Estimated by a model fitted to DFT

Calculations on P6/mmm BaAg5(0001) on Fm-3m Co2MnSi(111) with ML-r2SCAN+rVV10 yield a work of separation of 2.52 J/m². With ML-r2SCAN+rVV10, we obtain for trigonal SrMg2As2 (10-11) with an orthorhombic GeS (001) overlayer a work of separation of 0.39 J/m².